Estimated by a model fitted to DFT

zinc-blende GaAs, complex of Y in place of one Ga atom and an extra, interstitial Cr atom by surrogate HSE06 -> binding energy, neutral complex from neutral partners 0.22 eV
monoclinic ZrO2, Ba on the Zr sublattice as a nearest neighbour of one F atom in an interstitial position by surrogate HSE06 -> fixed-charge binding energy (q = 0) 1.53 eV
monoclinic HfO2, Zr_Hf substitutional defect adjacent to the B_Hf substitutional defect by ML-HSE06 -> binding energy of the complex formed via B_Hf(+2) + Zr_Hf(0) → B_Hf–Zr_Hf(+2) 0.08 eV
bixbyite In2O3 (space group Ia-3), Re on In's site next to interstitial vanadium (V, which isn't a vacancy) by ML-predicted HSE06 -> binding energy E$_{b}$ (positive means attraction) for Re$_{In}^{+}$ + vanadium$_{i}^{+}$ + e⁻ -> (Re$_{In}$-vanadium$_{i}$)$^{+}$ 0.76 eV
zircon, ZrSiO4, complex of the Mg_Zr substitutional defect and the Sb_Zr substitutional defect at nearest-neighbour separation by ML-estimated HSE06 -> equilibrium binding energy at the valence band's top -0.13 eV
hexagonal GaN, complex of the gallium vacancy and a gallium vacancy by ML-predicted HSE06 -> energy gain upon v_Ga(+1) + v_Ga(+1) → v_Ga–v_Ga(+2) 0.63 eV
sinoite (Si2N2O), C-on-O substitution directly beside Ge occupying one Si site by ML-predicted HSE06 -> binding energy (positive if they attract) (C_O(+1) + Ge_Si(0) → C_O–Ge_Si(+1)) 0.63 eV
cuprite (Cu2O), La on Cu's site next to Lu on Cu's site by estimated HSE06 -> pair binding energy (La_Cu(+1) + Lu_Cu(+1) → La_Cu–Lu_Cu(+2)) 0.2 eV
α-quartz SiO2 (space group P3221), first-neighbour pair formed by a vacancy on the Si sublattice and one Sc atom in place of a host Si atom by estimated HSE06 -> defect-pair binding energy for Sc_Si(+1) + v_Si(0) → Sc_Si–v_Si(+1) 3.63 eV
β-Ga2O3 (space group C2/m), one La atom in place of a host Ga atom immediately neighbouring Cl on the O sublattice by ML-predicted HSE06 -> complex binding energy, Cl_O(+1) + La_Ga(0) → Cl_O–La_Ga(+1) 0 eV
zinc-blende AlAs (space group F-43m), F replacing an As atom beside a F atom occupying an As site by ML-predicted HSE06 -> complex binding energy, F_As(+2) + F_As(+2) → F_As–F_As(+4) -0.51 eV
cubic Sc2O3 (space group Ia-3), nearest-neighbour configuration of the Nb_Sc substitutional defect and the Zr_Sc substitutional defect by ML-HSE06 -> binding energy of the -1 complex 0.48 eV